ML estimates for real and hypothetical materials (not first-principles results):

With ML-r2SCAN, we obtain for GaScNa2Te4 [P-1] (temperature: 300) an isotopically pure average lattice thermal conductivity at room temperature (r2SCAN, BTE) of 0.6 W/(m K).
Calculations on (SiO2)0.75(Sc2O3)0.25 glass with ML-r2SCAN (remark: a learned potential made the glass) yield a predicted energy gap including band tails of 4.3 eV.
With ML-r2SCAN, we obtain for Be2LiK3F8 [P-3m1] an electron effective mass m* of 0.6 m₀.
With ML-r2SCAN, we obtain for an InLa4Ge(010) slab [P21/m] a specific surface energy of 0.8 J/m^2.